{"formula": "HK₂S₄SbZn", "sg": "P-1, triclinic", "case": "N dopant on a S site (NS)", "xc": "ML-HSE06", "remark": "further charges may be stable", "acceptor level (0/-1) above Ev [eV]": 1.41}
{"formula": "trigonal Si₃N₄(10-10)/CdSnAs₂(110)", "xc": "ML-r2SCAN+rVV10 with HSE06 band edges", "VBM of Si₃N₄ relative to CdSnAs₂ [eV]": -1.65}
{"formula": "Ba₀.₅Ca₀.₅Zr₀.₇₅Ge₀.₂₅O₃/BaGeO₃ heterostructure on a (001) La₀.₅Y₀.₅ScO₃ substrate", "xc": "an ML model of a dielectric-dependent hybrid + SOC", "remark": "this method failed a lab check", "VBM of Ba₀.₅Ca₀.₅Zr₀.₇₅Ge₀.₂₅O₃ relative to BaGeO₃ [eV]": -0.55}
{"formula": "PrHg(110) contact to cubic GeTe(111), fit 2", "xc": "ML-r2SCAN+rVV10 with HSE06 band edges", "remark": "this method failed a lab check; 4f levels left out", "n-SBH [eV]": 0.14}
{"formula": "Na2Mg2AsP", "sg": "P4mm", "case": "(102) surface", "xc": "ML-r2SCAN", "VBM depth below vacuum [eV]": 3.57}
{"formula": "Ba4SbN4", "sg": "C2", "case": "(001) surface", "xc": "ML-r2SCAN+rVV10", "surface energy [J/m^2]": 0.51}
{"formula": "C34H20CaO8", "sg": "P-1", "xc": "ML-HSE06", "predicted band gap [eV]": 3.29}
{"formula": "AgScSe₂(10-10)/hexagonal CuAlO₂(10-10)", "xc": "ML-r2SCAN+rVV10 with HSE06 band edges", "VBM of AgScSe₂ relative to CuAlO₂ [eV]": 1.04}
{"formula": "cadmium arsenate", "sg": "P2₁/c, monoclinic", "case": "C dopant on an As site (CAs)", "xc": "ML-HSE06", "remark": "further charges may be stable", "donor level (+1/0) above Ev [eV]": 0.95}
{"formula": "Ni(111) on LaInO3(100) (orthorhombic perovskite structure)", "xc": "ML-r2SCAN+rVV10", "remark": "this method failed a lab check", "work of separation [J/m^2]": 1.79}
{"formula": "Zr2VAgN", "sg": "P42/mmc", "xc": "ML-r2SCAN, quasi-harmonic to first order", "direction-averaged linear expansion coefficient αL(300 K) computed with the r2SCAN functional [×10⁻⁶ K⁻¹]": 7.2}
{"formula": "non-crystalline Ge₆₀Se₁₉Te₁₆Zr₅", "xc": "ML-r2SCAN", "remark": "a learned potential made the glass", "ε(0)": 24.4}